Estimates for ideal, clean interfaces

* F-43m BP(110) on Fm-3m Rb2S(110): surrogate r2SCAN+rVV10 interfacial work of separation 0.68 J/m^2